Estimates for ideal, clean interfaces

| Formula | Method | Remark | Work of separation W_sep [J/m^2] |
|---|---|---|---|
| ZrSiS (001) [P4/nmm]/Nb3Sn (100) [Pm-3n] stack | ML-r²SCAN+rVV10 | - | 1.65 |
| La2O3 (01-11) [P-3m1]/Ca2Ge (001) [Pnma] stack | ML-r²SCAN+rVV10 | - | 0.86 |
| Be (0001)/HfO2 (001) (tetragonal zirconia structure) interface | ML-r²SCAN+rVV10 | this method failed a lab check: a work of adhesion's change between two substrates | 0.86 |
| MoP2 (010) [Cmc2_1]/LuVO4 (110) [I4_1/amd] stack | ML-r²SCAN+rVV10 | this method failed a lab check: work of separation | 0.6 |
| LaZn5 (0001) [P6/mmm]/SrMg2Bi2 (10-11) [P-3m1] stack | ML-r²SCAN+rVV10 | this method failed a lab check: work of separation | 1.16 |
| LiTl (110) [Pm-3m]/CoAl (111) [Pm-3m] stack | ML-r²SCAN+rVV10 | - | 2.45 |
| NbN (10-10) [P-6m2]/YGe3 (010) [Cmcm] stack | ML-r²SCAN+rVV10 | - | 2.67 |
| Fm-3m PbSe(110) on Fd-3m MgSc2S4(110) | ML-r²SCAN+rVV10 | - | 0.63 |
| SiO2 (001) [I-42d]/ScTaO4 (010) [P2/c] stack | ML-r²SCAN+rVV10 | - | 2.42 |
| KNdS2 (0001) [R-3m]/Sb2Te3 (0001) [R-3m] stack | ML-r²SCAN+rVV10 | - | 0.28 |
| ZrS3 (001) [P2_1/m]/SrSb2O6 (10-11) [P-31m] stack | ML-r²SCAN+rVV10 | - | 0.33 |
| Ca(111) on SrF2(110) (fluorite structure) | ML-r²SCAN+rVV10 | this method failed a lab check: a work of adhesion's change between two substrates | 0.57 |
| Mo2B (001) [I4/mcm]/CdCN2 (01-12) [R-3m] stack | ML-r²SCAN+rVV10 | this method failed a lab check: work of separation | 2.14 |
| ZrB12 (111) [Fm-3m]/LaAlO3 (0001) [R-3c] stack | ML-r²SCAN+rVV10 | this method failed a lab check: work of separation | 1.15 |
| Ni (100) [Fm-3m]/TiAl3 (112) [I4/mmm] stack | ML-r²SCAN+rVV10 | - | 4.35 |
| P63/mmc CuS(0001) on Cmc21 Si2N2O(010) | ML-r²SCAN+rVV10 | this method failed a lab check: work of separation | 0.99 |
| Nb2C (100) [Pnma]/In4Se3 (100) [Pnnm] stack | ML-r²SCAN+rVV10 | this method failed a lab check: work of separation | 2.53 |
| V5Si3 (100) [I4/mcm]/YNiBi (110) [F-43m] stack | ML-r²SCAN+rVV10 | this method failed a lab check: work of separation | 2.7 |
| Pmmn Cu3Al(100) on R-3m PtTe(0001) | ML-r²SCAN+rVV10 | - | 1.26 |
| HoRh (100) [Pm-3m]/Hf5Te4 (110) [I4/m] stack | ML-r²SCAN+rVV10 | - | 2.38 |
| Ir(111) on PdSi(011) (MnP structure) | ML-r²SCAN+rVV10 | this method has passed no lab check, and failed one on pairs that react | 3.72 |
| Al (100) [Fm-3m]/LiOH (001) [P4/nmm] stack | ML-r²SCAN+rVV10 | this method failed a lab check: work of separation | 0.21 |
| Gd2BiO2 (101) [I4/mmm]/GaAs (110) [F-43m] stack | ML-r²SCAN+rVV10 | this method failed a lab check: work of separation | 0.7 |
| P-3m1 Co2AlSi2(11-20) on Fm-3m Co2MnSi(110) | ML-r²SCAN+rVV10 | - | 3.82 |
| ErMg (111) [Pm-3m]/ScGe (111) [Cmcm] stack | ML-r²SCAN+rVV10 | - | 2.12 |
| Cr3C2 (100) [Pnma]/AlP (110) [F-43m] stack | ML-r²SCAN+rVV10 | this method failed a lab check: work of separation | 2.74 |
| F-43m InP(111)A on P-421m BaSe3(100) | ML-r²SCAN+rVV10 | - | 1.1 |
| BaSb2O6 (11-20) [P-31m]/SnO2 (101) [P4_2/mnm] stack | ML-r²SCAN+rVV10 | - | 1.63 |
| V6Si5 (010) [Ibam]/FeNi (100) [P4/mmm] stack | ML-r²SCAN+rVV10 | - | 5.11 |
| Mo (110)/YF3 (111) (β-YF3 type) interface | ML-r²SCAN+rVV10 | this method failed a lab check: a work of adhesion's change between two substrates | 0.79 |
| TaB2 (10-12) [P6/mmm]/IrGe (001) [Pnma] stack | ML-r²SCAN+rVV10 | - | 3.66 |
| Mg(0001) on TiAl-ended Ti3AlC(111) (antiperovskite structure) | ML-r²SCAN+rVV10 | this method has passed no lab check, and failed one on pairs that react | 2.21 |